## MgLa on GaP(110)
ML-r2SCAN results
specific interfacial energy: -1.80 J/m^2

## β-Ga2O3(100) contacted by BaSi6
ML-r2SCAN results
specific interfacial energy: -2.52 J/m^2

## Yb3Si5 on H-terminated diamond(111)
ML-r2SCAN results
specific interfacial energy: 0.33 J/m^2

## Si(100) contacted by NbC, with Sb segregated at the interface
ML-r2SCAN results
specific interfacial energy: 1.09 J/m^2

## RuZn3 on Ga2AsP(001)
ML-r2SCAN results
specific interfacial energy: 0.93 J/m^2

## La2Sn5 on 6H-SiC(000-1)
ML-r2SCAN results
specific interfacial energy: 1.53 J/m^2

## NiBi2 on SiGe(110)
ML-r2SCAN results
specific interfacial energy: 0.36 J/m^2

## H-terminated diamond(100) contacted by TiC
ML-r2SCAN results
specific interfacial energy: 2.08 J/m^2

## Si(100) contacted by HfOs, with Ca segregated at the interface
ML-r2SCAN results
specific interfacial energy: 0.86 J/m^2

## GaP(110) contacted by TaPd2
ML-r2SCAN results
specific interfacial energy: 0.73 J/m^2

## MoSi2 on CdS(0001)
ML-r2SCAN results
specific interfacial energy: 1.60 J/m^2

## β-Ga2O3(100) contacted by ZrB2
ML-r2SCAN results
specific interfacial energy: -1.19 J/m^2

## La2Sn5 on CdSe(10-10)
ML-r2SCAN results
specific interfacial energy: -0.70 J/m^2

## AuGa on ZnTe(001)
ML-r2SCAN results
specific interfacial energy: 0.62 J/m^2

## InAlAs2(110) contacted by Ta5Si3
ML-r2SCAN results
specific interfacial energy: 1.49 J/m^2

## YIr on diamond(111)
ML-r2SCAN results
specific interfacial energy: 2.74 J/m^2

## Ga2AsP(001) contacted by NbGe2
ML-r2SCAN results
specific interfacial energy: 1.14 J/m^2

## Si(100) contacted by PdCu, with Ga segregated at the interface
ML-r2SCAN results
specific interfacial energy: -0.77 J/m^2

## InAs(110) contacted by PdSn4
ML-r2SCAN results
specific interfacial energy: 0.53 J/m^2

## CdSe(0001) contacted by IrSn2
ML-r2SCAN results
specific interfacial energy: 0.71 J/m^2

## ScIn3 on ZnO(10-10)
ML-r2SCAN results
specific interfacial energy: -2.24 J/m^2

## AlGaN2(000-1) contacted by TiGa3
ML-r2SCAN results
specific interfacial energy: 0.66 J/m^2

## YIr2 on BP(001)
ML-r2SCAN results
specific interfacial energy: 1.01 J/m^2

## VNi2Ga on AlGaN2(0001)
ML-r2SCAN results
specific interfacial energy: 1.65 J/m^2

## Si(111) contacted by ZrOs
ML-r2SCAN results
specific interfacial energy: 0.60 J/m^2

## ZnSe(110) contacted by RuO2
ML-r2SCAN results
specific interfacial energy: -0.08 J/m^2

## YAg on GaN(10-10)
ML-r2SCAN results
specific interfacial energy: -0.83 J/m^2

## N-terminated diamond(100) contacted by ZrNi
ML-r2SCAN results
specific interfacial energy: 1.63 J/m^2

## SiGe(100) contacted by In
ML-r2SCAN results
specific interfacial energy: 0.52 J/m^2

## diamond(110) contacted by K
ML-r2SCAN results
specific interfacial energy: 4.57 J/m^2

## Ge(111) contacted by GdB6
ML-r2SCAN results
specific interfacial energy: 0.94 J/m^2

## AlGaAs2(001) contacted by TiCr2
ML-r2SCAN results
specific interfacial energy: 0.45 J/m^2